Rough figures, taken from calculations and perturbed at random

{"compound": "monoclinic HfO2", "system": "In on Hf's site next to Nb on Hf's site", "method": "approximate HSE06", "position of the -1/-2 level above the VBM [eV]": 5}